Estimated by a model fitted to DFT

{"compound": "Pnma Cr3C2(100) on P-3m1 Sc2C(0001)", "method": "surrogate r2SCAN+rVV10", "work of separation (WoS) [J m⁻²]": 3.48}
{"compound": "trigonal ZrSe2(0001)/tetragonal ZnCN2(110) interface", "method": "surrogate r2SCAN+rVV10", "work of separation (WoS) [J m⁻²]": 0.28}
{"compound": "cubic Cu3Au(100)/tetragonal Ti5Se4(110) interface", "method": "surrogate r2SCAN+rVV10", "work of separation (WoS) [J m⁻²]": 1.63}
{"compound": "cubic LiZn(111)/Fe2P-type Pd2Si(0001) interface", "method": "surrogate r2SCAN+rVV10", "work of separation (WoS) [J m⁻²]": 2.28}
{"compound": "CrB-type TaB(001)/ζ-Fe2N-type W2C(101) interface", "method": "surrogate r2SCAN+rVV10", "work of separation (WoS) [J m⁻²]": 5.34}
{"compound": "1:2 ordered perovskite Ba3MgNb2O9(0001)/rhombohedral CuRhO2(11-20) interface", "method": "surrogate r2SCAN+rVV10", "work of separation (WoS) [J m⁻²]": 1.67}
{"compound": "I4/mmm Li2CN2(101) on R-3m MgAl2Se4(0001)", "method": "surrogate r2SCAN+rVV10", "work of separation (WoS) [J m⁻²]": 0.28}
{"compound": "Al3Sc(111) on ZnTiO3(0001) (ilmenite structure)", "method": "surrogate r2SCAN+rVV10", "remark": "this method failed a lab check: a work of adhesion's change between two substrates", "interfacial cleavage energy [J m⁻²]": 1.28}
{"compound": "orthorhombic CaTi2O4(001)/body-centered cubic Ra(110) interface", "method": "surrogate r2SCAN+rVV10", "work of separation (WoS) [J m⁻²]": 0.78}
{"compound": "orthorhombic NiSi(001)/tetragonal TaRu(101) interface", "method": "surrogate r2SCAN+rVV10", "work of separation (WoS) [J m⁻²]": 4.14}
{"compound": "cubic ScAl3(111)/tetragonal Ti3Ge(101) interface", "method": "surrogate r2SCAN+rVV10", "work of separation (WoS) [J m⁻²]": 2.87}
{"compound": "tetragonal V3B2(100)/cubic TbNiSb(110) interface", "method": "surrogate r2SCAN+rVV10", "remark": "this method failed a lab check: work of separation", "work of separation (WoS) [J m⁻²]": 3.16}
{"compound": "Ba(110) on TiO2-terminated BaTiO3(001) (cubic perovskite structure)", "method": "surrogate r2SCAN+rVV10", "remark": "this method failed a lab check: a work of adhesion's change between two substrates", "interfacial cleavage energy [J m⁻²]": 2.33}
{"compound": "P6222 NbGe2(10-11) on R-3c Ti2O3(01-12)", "method": "surrogate r2SCAN+rVV10", "work of separation (WoS) [J m⁻²]": 1.73}
{"compound": "I4/mcm Zr2Ni(211) on R-3m Bi(01-12)", "method": "surrogate r2SCAN+rVV10", "work of separation (WoS) [J m⁻²]": 2.48}
{"compound": "hexagonal Zr(10-10)/orthorhombic CrB(111) interface", "method": "surrogate r2SCAN+rVV10", "work of separation (WoS) [J m⁻²]": 4.5}